Estimates for ideal, clean interfaces

[ML-predicted r²SCAN+rVV10] Fm-3m ScSb(100) on P4/mmm MnPt(001): work of separation = 3.14 J/m²